* Y in Pt at 450 K: ML-DFT-r2SCAN free energy of segregation to grain boundaries -0.76 eV
* Pt with S in solid solution (400 K): ML-DFT-r2SCAN free energy of segregation to grain boundaries -1.29 eV
* Cu with Sb in solid solution (800 K): ML-DFT-r2SCAN free energy of segregation to grain boundaries -0.71 eV
* Pt with N in solid solution (450 K): ML-DFT-r2SCAN free energy of segregation to grain boundaries -0.43 eV
* Ag with Sr in solid solution (600 K): ML-DFT-r2SCAN free energy of segregation to grain boundaries -0.90 eV
* Cu with Ga in solid solution (900 K): ML-DFT-r2SCAN free energy of segregation to grain boundaries -0.22 eV
* Cl in hcp Co at 650 K: ML-DFT-r2SCAN free energy of segregation to grain boundaries -1.11 eV
* Tc in Ag at 850 K: ML-DFT-r2SCAN free energy of segregation to grain boundaries -0.03 eV
* Sr in Ti at 900 K: ML-DFT-r2SCAN free energy of segregation to grain boundaries -0.46 eV
* Al with F in solid solution (450 K): ML-DFT-r2SCAN free energy of segregation to grain boundaries -0.78 eV
* Tc in Al at 400 K: ML-DFT-r2SCAN free energy of segregation to grain boundaries -0.29 eV
* Cu with Mg in solid solution (900 K): ML-DFT-r2SCAN free energy of segregation to grain boundaries -0.44 eV
* Mo with In in solid solution (900 K): ML-DFT-r2SCAN free energy of segregation to grain boundaries -0.89 eV
* Ta with Mn in solid solution (800 K): ML-DFT-r2SCAN free energy of segregation to grain boundaries -0.69 eV
* Co with H in solid solution (500 K): ML-DFT-r2SCAN free energy of segregation to grain boundaries -0.23 eV
* Al with Na in solid solution (850 K): ML-DFT-r2SCAN free energy of segregation to grain boundaries -0.76 eV
* Al with I in solid solution (500 K): ML-DFT-r2SCAN free energy of segregation to grain boundaries -1.80 eV
* Cr in Ti at 850 K: ML-DFT-r2SCAN free energy of segregation to grain boundaries -0.19 eV
* Co with Bi in solid solution (500 K): ML-DFT-r2SCAN free energy of segregation to grain boundaries -1.07 eV
* Cu with Fe in solid solution (700 K): ML-DFT-r2SCAN free energy of segregation to grain boundaries -0.14 eV
* Cu with Sb in solid solution (650 K): ML-DFT-r2SCAN free energy of segregation to grain boundaries -0.72 eV
* Ru with Cr in solid solution (650 K): ML-DFT-r2SCAN free energy of segregation to grain boundaries -0.18 eV
* Pt with O in solid solution (450 K): ML-DFT-r2SCAN free energy of segregation to grain boundaries -0.57 eV
* Mo with Te in solid solution (450 K): ML-DFT-r2SCAN free energy of segregation to grain boundaries -1.39 eV
* W with Ge in solid solution (800 K): ML-DFT-r2SCAN free energy of segregation to grain boundaries -1.49 eV
* Pt with Re in solid solution (550 K): ML-DFT-r2SCAN free energy of segregation to grain boundaries -0.01 eV
* Cu with Ti in solid solution (500 K): ML-DFT-r2SCAN free energy of segregation to grain boundaries -0.45 eV
* Sb in Ni at 900 K: ML-DFT-r2SCAN free energy of segregation to grain boundaries -0.72 eV
* Ni with Cd in solid solution (600 K): ML-DFT-r2SCAN free energy of segregation to grain boundaries -0.73 eV
* Al with Rh in solid solution (750 K): ML-DFT-r2SCAN free energy of segregation to grain boundaries -0.51 eV
* Ag with Sr in solid solution (700 K): ML-DFT-r2SCAN free energy of segregation to grain boundaries -0.87 eV